Learned estimates of DFT results for materials that may not exist:

crystal, symmetry, case, theory, remark, result
Al2Mn2O5Te2, I4/mmm, -, ML-r²SCAN+rVV10, -, σ_abs/V for a small spherical nanoparticle in water at λ = 700–1350 nm 8.34 μm²/μm³
Sr5Mo2N7, P-1, "C on N's site, in the growth that favours it most", ML-r²SCAN with HSE06 band edges, further charges may be stable, formation energy E_f of the defect with charge -1 for a Fermi level at the top of the valence band 1.89 eV
Dy6Co2Ga, Immm, -, ML-r2SCAN, -, C12 36 GPa
SbAsO3, P-1, -, ML-r²SCAN+U and HSE06, -, integrated intensity of the strongest infrared absorption band 927 km/mol
CsAs2F11, I4/mcm, -, ML-r2SCAN, -, valence-band separation Ev1 − Ev2 0.000 eV
La3MgAg10PtS3, P-3m1, -, ML-r²SCAN+rVV10, -, σ_abs/V for a small spherical nanoparticle in water at λ = 400–700 nm 23.6 μm²/μm³
Pm-3m ZrIr3(110) on I-42d SiO2(101), -, -, ML-r²SCAN+rVV10 with HSE06 band edges, this method failed a lab check, hole barrier height 4.59 eV
BaK2SiF8, P2/m, -, ML-r2SCAN, -, electronic polarizability volume 10.9 Å³ per formula unit
In4SnS7, Pmn21, -, ML-r²SCAN+rVV10, -, n-type DOS effective mass 0.64 m_e
C8H8Cl3N3O4S2, P-1, -, ML-r²SCAN+rVV10 shifted to the HSE06 gap, -, Abbe no. 28.0
YInSnSe, Fm-3m, -, ML-r²SCAN+rVV10, -, absorptive part of the interband relative permittivity at 3 eV 13.0
Au2W2In, I4/mmm, -, ML-r2SCAN, -, mass per unit volume 16.3 g/cc
YRh2Ga2, P4/nmm, -, ML-r2SCAN, -, "minimum principal-axis bare plasma energy ħω_p,min 3.37 eV"
Rb3Sb, Fm-3m, -, ML-r²SCAN+rVV10, -, predicted smallest same-k valence-to-conduction gap with SOC 1.03 eV
Ba2MgWN4, Pmn21, -, ML-r2SCAN, -, cohesive energy (E_coh) 5.15 eV/atom
Sr2TaNb3O12, C2221, at 300 K, ML-r2SCAN, -, thermal-conductivity-weighted median phonon group velocity 2.74 km/s